Compound & Symmetry & System & Functional & Result \\
\hline
Sr3Bi2Se2N4O2 & C2 & - & ML-DFT-r2SCAN & mean lattice thermal conductivity with one isotope of each element at 300 K by the Boltzmann equation in r2SCAN 1.3 W/(m K) \\
lanthanum titanium oxide (La$_2$TiO$_5$) & Pnma & temperature: 300 K & ML-DFT-r2SCAN & isotopically pure lattice thermal conductivity 2.8 W/(m K) \\
Ca2GeO4 & Pbam & - & ML-DFT-r2SCAN & mean lattice thermal conductivity with one isotope of each element at 300 K by the Boltzmann equation in r2SCAN 8 W/(m K) \\
YZnPO & R-3m & at 300 K & ML-DFT-r2SCAN & isotopically pure lattice thermal conductivity 8 W/(m K) \\
SrMgV3O8 & Pmm2 & at 300 K & ML-r2SCAN+U & isotopically pure lattice thermal conductivity 4 W/(m K) \\
barium calcium vanadium nitride (BaCaV$_4$N$_8$) & P$\bar{1}$ & - & ML-DFT-r2SCAN & mean lattice thermal conductivity with one isotope of each element at 300 K by the Boltzmann equation in r2SCAN 4 W/(m K) \\
Na2Co2B12O21 & C2/c & at 300 K & ML-r2SCAN+U & isotopically pure lattice thermal conductivity 2.4 W/(m K) \\
CaCN2 & I-42d & at 300 K & ML-DFT-r2SCAN & isotopically pure lattice thermal conductivity 4 W/(m K) \\
MnCl2 & P-3m1 & at 300 K & ML-r2SCAN+U+rVV10 & isotopically pure lattice thermal conductivity 4 W/(m K) \\
NaNiUS3 & Cm & at 300 K & ML-DFT-r2SCAN & isotopically pure lattice thermal conductivity 1.8 W/(m K) \\
Zn(NH2)F & I4mm & at 300 K & ML-DFT-r2SCAN & isotopically pure lattice thermal conductivity 4 W/(m K) \\
CuAlGeTe$_4$ & I$\bar{4}$ & temperature: 300 & ML-r2SCAN+rVV10 & mean lattice thermal conductivity with one isotope of each element at 300 K by the Boltzmann equation in r2SCAN 6 W/(m K) \\
TlGa7As8 & F-43m & - & ML-r2SCAN+rVV10 & mean lattice thermal conductivity with one isotope of each element at 300 K by the Boltzmann equation in r2SCAN 15 W/(m K) \\
Co4SnS8 & F-43m & temperature: 300 & ML-DFT-r2SCAN & mean lattice thermal conductivity with one isotope of each element at 300 K by the Boltzmann equation in r2SCAN 14 W/(m K) \\
BaMn(PO4)2 & P-3 & at 300 K & ML-r2SCAN+U & isotopically pure lattice thermal conductivity 4 W/(m K) \\
ruthenium osmium phosphide (RuOs$_3$P$_8$) & P2/m & - & ML-DFT-r2SCAN & mean lattice thermal conductivity with one isotope of each element at 300 K by the Boltzmann equation in r2SCAN 39 W/(m K) \\
cesium gallium oxide (CsGa$_5$O$_8$) & I4$_1$/amd & temperature: 300 & ML-r2SCAN+rVV10 & mean lattice thermal conductivity with one isotope of each element at 300 K by the Boltzmann equation in r2SCAN 5 W/(m K) \\
rubidium yttrium hafnium sulfide (Rb$_2$Y$_2$HfS$_6$) & C2/m & - & ML-r2SCAN+rVV10 & mean lattice thermal conductivity with one isotope of each element at 300 K by the Boltzmann equation in r2SCAN 2.6 W/(m K) \\
sodium cadmium vanadium oxide (NaCdVO$_4$) & Cmcm & - & ML-DFT-r2SCAN & mean lattice thermal conductivity with one isotope of each element at 300 K by the Boltzmann equation in r2SCAN 2.3 W/(m K) \\
Cd$_2$GeSiP$_4$ & I$\bar{4}$ & - & ML-r2SCAN+rVV10 & mean lattice thermal conductivity with one isotope of each element at 300 K by the Boltzmann equation in r2SCAN 13 W/(m K) \\
Ni$_2$GaSc$_2$O$_6$Br & P6$_3$mc & temperature: 300 & ML-DFT-r2SCAN & mean lattice thermal conductivity with one isotope of each element at 300 K by the Boltzmann equation in r2SCAN 11 W/(m K) \\
cadmium zinc telluride (CdZn$_2$Te$_3$) & Cc & temperature: 300 K & ML-DFT-r2SCAN & isotopically pure lattice thermal conductivity 6 W/(m K) \\
K4Zr5O12 & P-3m1 & at 300 K & ML-DFT-r2SCAN & isotopically pure lattice thermal conductivity 3 W/(m K) \\
Li$_2$NbO$_2$N & C2/c & - & ML-DFT-r2SCAN & mean lattice thermal conductivity with one isotope of each element at 300 K by the Boltzmann equation in r2SCAN 6 W/(m K) \\
Cs$_2$GeW$_3$O$_{12}$ & C2 & temperature: 300 K & ML-DFT-r2SCAN & isotopically pure lattice thermal conductivity 1.7 W/(m K) \\
CsMg$_2$Si$_4$AgAs$_6$ & R$\bar{3}$m & - & ML-r2SCAN+rVV10 & mean lattice thermal conductivity with one isotope of each element at 300 K by the Boltzmann equation in r2SCAN 1.8 W/(m K) \\
barium neptunium titanium oxide (Ba$_3$NpTi$_2$O$_9$) & P$\bar{3}$m1 & temperature: 300 & ML-DFT-r2SCAN & mean lattice thermal conductivity with one isotope of each element at 300 K by the Boltzmann equation in r2SCAN 5 W/(m K) \\
SrGe$_3$O$_6$ & Cc & temperature: 300 K & ML-DFT-r2SCAN & isotopically pure lattice thermal conductivity 4 W/(m K) \\
manganese cobalt chromium oxide (MnCoCr$_4$O$_8$) & P$\bar{1}$ & temperature: 300 K & ML-r2SCAN+U & isotopically pure lattice thermal conductivity 28 W/(m K) \\
PtGe$_2$O$_6$ & P2$_1$/c & temperature: 300 K & ML-DFT-r2SCAN & isotopically pure lattice thermal conductivity 28 W/(m K) \\
TlAsO$_3$ & Pnma & temperature: 300 K & ML-DFT-r2SCAN & isotopically pure lattice thermal conductivity 0.8 W/(m K) \\
Pb$_3$Ga$_{10}$GeO$_{20}$ & P31c & temperature: 300 K & ML-DFT-r2SCAN & isotopically pure lattice thermal conductivity 1.2 W/(m K) \\